## orthorhombic YAgTe2 (P212121, no. 19), substitutional Mg on the Y site
ML-r2SCAN with HSE06 band edges results
remark: further charges may be stable
(0/+) level relative to the valence band maximum: 0.01 eV